Surrogate-model predictions

| crystal | method | remark | result |
|---|---|---|---|
| Pm-3m Ni3Si(111) on Pm-3m ScRh3(111) | ML-predicted r2SCAN+rVV10 | - | interface separation energy 4.1 J m⁻² |
| CrB (010) on top of Li2S (111) | ML-predicted r2SCAN+rVV10 | this method failed a lab check: work of separation | interface separation energy 1 J m⁻² |
| Zn (0001) on top of ZrTe (11-20) | ML-predicted r2SCAN+rVV10 | - | interface separation energy 1.3 J m⁻² |
| Hf2Si (101) on top of Ti6Ge5 (010) | ML-predicted r2SCAN+rVV10 | - | interface separation energy 2.9 J m⁻² |
| TmIn3 (100) on top of NiGe (001) | ML-predicted r2SCAN+rVV10 | - | interface separation energy 2.2 J m⁻² |
| HoHg (110) on top of ErMg (111) | ML-predicted r2SCAN+rVV10 | - | interface separation energy 2.2 J m⁻² |
| Y (0001)/SiO2 (110) (rutile type) | ML-predicted r2SCAN+rVV10 | this method failed a lab check: a work of adhesion's change between two substrates | work of interfacial separation per unit area 2.1 J m⁻² |
| AlB2 (10-11) on top of MoB (001) | ML-predicted r2SCAN+rVV10 | - | interface separation energy 3 J m⁻² |
| Nd2O2Se (0001) on top of InF3 (0001) | ML-predicted r2SCAN+rVV10 | - | interface separation energy 1.1 J m⁻² |
| Pnnm Pd2B(110) on Fm-3m Cs2SnCl6(111) | ML-predicted r2SCAN+rVV10 | this method failed a lab check: work of separation | interface separation energy 0.6 J m⁻² |
| LuS (100) on top of Zr3Si (110) | ML-predicted r2SCAN+rVV10 | - | interface separation energy 2.5 J m⁻² |
| Cmce Ga(100) on I4/mmm WSi2(110) | ML-predicted r2SCAN+rVV10 | - | interface separation energy 2.4 J m⁻² |
| P63/mmc Nb2GaC(10-10) on Pnma NiSi(001) | ML-predicted r2SCAN+rVV10 | - | interface separation energy 2.5 J m⁻² |
| Ag3Sn (001) on top of LaBi (100) | ML-predicted r2SCAN+rVV10 | - | interface separation energy 1.2 J m⁻² |
| Ti (10-11) on top of InBO3 (10-14) | ML-predicted r2SCAN+rVV10 | this method failed a lab check: work of separation | interface separation energy 3.3 J m⁻² |
| YNi2 (110) on top of FeCo (110) | ML-predicted r2SCAN+rVV10 | - | interface separation energy 3.9 J m⁻² |
| PdCoO2 (0001) on top of Pd3Te2 (021) | ML-predicted r2SCAN+rVV10 | - | interface separation energy 3.1 J m⁻² |
| InGaSb2 (112) [zincblende (110)] on top of OsAl2 (101) | ML-predicted r2SCAN+rVV10 | - | interface separation energy 1.9 J m⁻² |
| AgMg (110)/orthorhombic perovskite-type CaTiO3 (001) | ML-predicted r2SCAN+rVV10 | this method failed a lab check: a work of adhesion's change between two substrates | work of interfacial separation per unit area 1.1 J m⁻² |
| Ir3Ge7 (100) on top of Ca2PI (10-14) | ML-predicted r2SCAN+rVV10 | this method failed a lab check: work of separation | interface separation energy 1.2 J m⁻² |
| CrSb (10-10) on top of Ag (100) | ML-predicted r2SCAN+rVV10 | - | interface separation energy 1.5 J m⁻² |
| Sr2Ge (100) on top of hexagonal GaN (10-10) | ML-predicted r2SCAN+rVV10 | - | interface separation energy 1.6 J m⁻² |
| La3TaO7 (100) on top of cubic C (100) | ML-predicted r2SCAN+rVV10 | - | interface separation energy 1.3 J m⁻² |
| Fm-3m Al(100) on I23 Bi12SiO20(100) | ML-predicted r2SCAN+rVV10 | this method failed a lab check: work of separation | interface separation energy 1.8 J m⁻² |
| Mg (10-11) on top of hexagonal La (0001) | ML-predicted r2SCAN+rVV10 | - | interface separation energy 1.6 J m⁻² |
| Au (111) on top of ScAl3C3 (0001) | ML-predicted r2SCAN+rVV10 | this method failed a lab check: work of separation | interface separation energy 1.9 J m⁻² |
| Cu (111) on top of Rh2P (100) | ML-predicted r2SCAN+rVV10 | - | interface separation energy 3.7 J m⁻² |
| YPd3 (110) on top of Bi (0001) | ML-predicted r2SCAN+rVV10 | - | interface separation energy 1.8 J m⁻² |
| I41/amd CaCrO4(100) on R-3m RbHoSe2(0001) | ML-predicted r2SCAN+rVV10 | - | interface separation energy 0.3 J m⁻² |
| LuS (100) on top of SrNbO3 (010) | ML-predicted r2SCAN+rVV10 | - | interface separation energy 1.6 J m⁻² |
| P42/ncm AuI(001) on Pbam PbZrO3(001) | ML-predicted r2SCAN+rVV10 | - | interface separation energy 0.4 J m⁻² |
| BaGeF6 (11-20) on top of PtO2 (110) | ML-predicted r2SCAN+rVV10 | - | interface separation energy 0.9 J m⁻² |